Estimated by a model fitted to DFT

monoclinic ZrO2, Se_O-C_i complex by estimated HSE06 -> charge-neutral pair binding energy 0.48 eV
HfO2 in P21/c, diffusing Cu interstitials in charge state -1, monoclinic by ML-r2SCAN -> hopping barrier for long-range diffusion 1.92 eV
SiC in F-43m, nitrogen migration by the interstitial mechanism, 3C, charge +3 by ML-predicted HSE06 -> energy barrier for diffusion (excluding formation) 2.56 eV